A neutral O vacancy in Mg8As2O5 (space group Cmc21) (O-rich) was studied in ML-r2SCAN meta-GGA, where its formation enthalpy equals 6.45 eV.

Ni7Ga13(1 1 3) (space group P4/mmm) was studied in ML-r2SCAN meta-GGA, where its work function Φ equals 4.50 eV.

The (20-1) surface of SnTeSe (space group C2/m) was studied in ML-r2SCAN+rVV10, where its work function Φ equals 5.26 eV.

Within ML-r2SCAN+rVV10, Nb3As3H10O20(1 0 -1) (space group P-1) is found to have a valence band maximum below the vacuum level of 7.61 eV.

amorphous Co43W35Zr22 oxynitride with 43% N was studied in ML-r2SCAN meta-GGA (remark: a learned potential made the glass), where its static relative permittivity equals 19.0.

Ca2SnBiN(0 0 1) (space group P4/mmm) was studied in ML-r2SCAN meta-GGA, where its work function Φ equals 4.09 eV.

Within ML-HSE06 hybrid DFT, Ba4Se4S9O3 (space group Pnma) is found to have a predicted energy band gap of 2.68 eV.

The (0001) surface of Y9Ti10P20 (space group R-3m) was studied in ML-r2SCAN meta-GGA, where its surface energy σ equals 1.00 J/m2.

the PdBi2/MoSSe monolayer (Se side down) junction was studied in ML-r2SCAN+rVV10, where its work of adhesion W_adh for rigid separation equals 0.35 J/m2.

Within ML-r2SCAN meta-GGA, AgHg2AsO4 (space group Pbam) is found to have an electron effective mass of 0.38 m_0.

non-crystalline (BaO)0.5(TiO2)0.458(Sc2O3)0.042 was studied in ML-r2SCAN with HSE06's shift (remark: a learned potential made the glass; this method failed a lab check), where its predicted Tauc gap equals 4.79 eV.

NiGa4Al5(1 1 0) (space group P4/mmm) was studied in ML-r2SCAN+rVV10, where its work function Φ equals 4.31 eV.

amorphous Ge37Sb17S46 was studied in ML-r2SCAN+rVV10 (remark: a learned potential made the glass), where its mass density equals 4.04 g/cm^3.

Within ML-HSE06 hybrid DFT, Sr2Y8SiTe4Se3 (space group P1) is found to have a predicted energy band gap of 0.00 eV.

Within ML-r2SCAN+D3, amorphous Ga24Ge19Se41S16 (remark: a learned potential made the glass) is found to have a ΔEf of -0.43 eV atom⁻¹.

Within ML-HSE06 with spin–orbit coupling, the GaAsP (81.25% P)/AlGaP (75% Al) heterojunction, pseudomorphic on Al0.125Ga0.875P(001) (remark: this method failed a lab check) is found to have a valence band offset Ev(GaAs0.1875P0.8125) − Ev(Al0.75Ga0.25P) of 0.61 eV.

Se on As's site in PtAs2 (space group Pa-3) (in the growth that favours it most) was studied in ML-r2SCAN with HSE06 band edges (remark: further charges may be stable), where its defect formation energy at mid-gap equals 0.14 eV.

Within ML-GGA-PBEsol, Al5GaGe3(11-20) (space group P63/mcm) is found to have a work function Φ of 4.27 eV.

non-crystalline Ge40Sb15Te38Se7 (at.%) was studied in ML-r2SCAN+rVV10 (remark: a learned potential made the glass), where its energy of formation equals 0.06 eV atom⁻¹.

KFe(NF3)Cl3 (space group P21/c) was studied in ML-r2SCAN meta-GGA, where its incompressibility equals 13.2 GPa.

rhombohedral CdCN2 (01-12) deposited on cubic Si (111), coincidence cell 2 was studied in ML-r2SCAN+rVV10 with HSE06 band edges, where its valence band offset Ev(CdCN2) − Ev(Si) equals -1.46 eV.

Within ML-r2SCAN+rVV10, orthorhombic Ru2Si (001) on tetragonal BaMoO4 (112), coincidence cell 2 (remark: this method failed a lab check) is found to have a work of interfacial separation of 0.99 J/m2.

Tc in Ti at 550 K was studied in ML-r2SCAN meta-GGA, where its ΔG_seg (bulk → GB) equals -0.44 eV.

Within ML-HSE06 with spin–orbit coupling, the Hg0.5625Zn0.375Mg0.0625S0.625Se0.125Te0.25/GaAs heterojunction, pseudomorphic on InP(110) (remark: this method failed a lab check) is found to have a valence band offset Ev(Hg0.5625Zn0.375Mg0.0625S0.625Se0.125Te0.25) − Ev(GaAs) of -0.54 eV.